Estimates, from a fitted model

ML-estimated thermal conductivity [W/m·K]
BaWN2 is 7.4
Al0.91Ga0.09As is 23
Ca4GdB2.91La0.09O10 is 2.1
NO10Sb5 is 2.2
EuSb3Br11 is 0.42
Pr2Ho3TaO10 is 1.2
Cd3InAsI3Cl3 is 0.47
Li2HfWO6 is 3.3
YbZn2Bi2 is 1.9
Zn0.76Mg0.24Se is 5.0
KTlCl2 is 0.76
BaAl2SiSe6 is 0.73
ScAgSeO (#129) is 1.5
Mn3Sb4S9 is 1.6
Na9Bi7I21Br9 is 0.28
In0.827Ga0.1459Te is 0.76
PrBTe3 is 1.0
NaTi2PdF11 is 1.5
Cmcm BiAuSeF2 is 0.68
CaSrCuSi2O7 (#4) is 3.0
YCrHO5 is 2.8
VBi2CrO6 is 1.8
Dy3VO7 is 1.4
Sr3Ag0.98Au0.02IrO6 (#167) is 1.6
VH6NO4 (#122) is 1.6
Rb2AgBiBr6 is 0.37
LaFe8P5 is 3.2
Nd1.9La0.1Ru2O7 is 3.0
Tm2HgS4 is 1.8
TmNiP is 14
EuC2Cl2O2 is 1.9
RbAg5Te3 is 0.19